Task: estimate the ML-r2SCAN meta-GGA result for Ag₄Cu₃Ta₁₆Mg₉ (space group P1).
Answer: plasma frequency 2.8 eV

Task: estimate the ML-r2SCAN meta-GGA result for Co₂Sc₈Zr₃₂Ba₆Ge₃ (space group Fmmm).
Answer: plasma frequency 1.8 eV

Q: What does ML-r2SCAN meta-GGA give for Sn₄Y₂Sr₃ (space group C2/m)?
A: The plasma frequency is 1.4 eV.

Task: estimate the ML-r2SCAN meta-GGA result for Fe₁₂Ba₃Si₂Ge₅ (space group P3̄c1).
Answer: plasma frequency 2.3 eV

Task: estimate the ML-r2SCAN meta-GGA result for Sr2La6Ga9Sn12Pd5 (space group P4mm).
Answer: plasma frequency 3.0 eV

Q: What does ML-r2SCAN meta-GGA give for Be₅Ti₄Zr (space group P4/mmm)?
A: The plasma frequency is 2.4 eV.

Q: What does ML-r2SCAN+rVV10 give for Sc₂LaTe₄ (space group P3̄m1)?
A: The plasma frequency is 2.1 eV.

Q: What does ML-r2SCAN meta-GGA give for Au₂In₂Mg₇ (space group Imm2)?
A: The plasma frequency is 5.4 eV.

Task: estimate the ML-r2SCAN meta-GGA result for CaLa6Al4Ga15Ag11 (space group I4/mmm).
Answer: plasma frequency 3.3 eV

Task: estimate the ML-r2SCAN+U result for HfCoO₄ (space group Cmmm).
Answer: plasma frequency 1.3 eV

Q: What does ML-r2SCAN meta-GGA give for Zr₄SiC₂ (space group Cmcm)?
A: The plasma frequency is 3.2 eV.

Task: estimate the ML-r2SCAN meta-GGA result for V₁₀Sc₁₀C₁₉ (space group R3̄m).
Answer: plasma frequency 2.3 eV